Task: estimate the ML-r²SCAN result for a (01-13)-oriented YAl3 surface [P-3m1, No. 164].
Answer: E_vac − E_F 3.93 eV

Q: What does ML-r²SCAN give for the (2-1-11) surface of Na2Y5B8 [P-31m]?
A: The E_vac − E_F is 2.95 eV.